These calculated values have been blurred a little, so none is exact.

Using approximate r²SCAN, we find that the grain boundary segregation free energy for niobium in silver at 450 K is -0.3 eV.
The approximate r2SCAN with HSE06 band edges number for the hole injection barrier of Nb on AlAs(001) (remark: this method failed a lab check: a barrier's change between two contacts on one III–V crystal; this method failed a lab check: a barrier's change between two nitrides or other such compounds on Si or Ge) is about 1.1 eV.
Turning to a Σ7(123) grain boundary in Mo with O for its tight atom, in a 2-fold cell, the approximate LDA (Quantum ESPRESSO, on a learned potential's structure, mesh ang: 32) segregation energy normalized by the number of defects amounts to -2.0 eV.
Here the shift in the Schottky barrier for electrons for Se for Si in plane 1 (site 1, with 4 Si as neighbours) at a contact of amorphous Pt0.50Si0.50 on Si, sample 1 is given by approximate r2SCAN (Ansatz, on VASP's structure, k points: 4) as -0.58 eV.
Here the E<sub>f</sub>^vac for Rh-vacancy-assisted migration of Rh-site Ni in rhodium (Fm-3m, No. 225, fcc) is given by approximate r²SCAN as 2.35 eV.
Applied to Ge on Si's site next to interstitial K in α-quartz SiO2 (P3221) (remark: the host may rearrange around Ge_Si–K_i(-1)), approximate HSE gives the metastable (0/-) level's depth below the conduction band minimum as 3.56 eV.
Turning to a tetragonal Pd<sub>4</sub>Se(100)/hexagonal CrSb(10-10) junction, the approximate r2SCAN+rVV10 ideal work of separation (W<sub>sep</sub>) amounts to about 3.51 J m⁻².
In this work, the E<sub>f</sub>^vac for In migration by the vacancy mechanism in Au (Fm-3m, fcc, on Au's site, paired with a vacancy of Au) at the approximate r²SCAN level is about 0.45 eV.
Estimated valence band step from WSi<sub>2</sub>N<sub>4</sub> to BiI<sub>3</sub> for WSi2N4 on BiI3 (remark: this method failed a lab check: barrier for holes) (approximate r2SCAN+rVV10 with HSE06 band edges): -0.93 eV.
Approximate PBE0 association energy (H<sub>i</sub> (q = +1) + O<sub>i</sub> (q = +1) -> (H<sub>i</sub>–O<sub>i</sub>) (q = +2), positive means attraction) for interstitial H next to interstitial O in monoclinic HfO2 (P21/c): 0.21 eV.
Property: migration barrier for 3D diffusion; system: As-vacancy-assisted migration of As-site Se in aluminum arsenide (F-43m, No. 216, zinc-blende, doubly negative); approximate r²SCAN value: 3.19 eV.
The approximate HSE06 + SOC number for the valence band step from In<sub>0.0625</sub>Al<sub>0.9375</sub>N to Al<sub>0.125</sub>Ga<sub>0.875</sub>N of the junction between Al<sub>0.125</sub>Ga<sub>0.875</sub>N and In<sub>0.0625</sub>Al<sub>0.9375</sub>N, coherently strained to (0001)-oriented GaN (remark: this method failed a lab check: barrier for holes) is 0.44 eV.
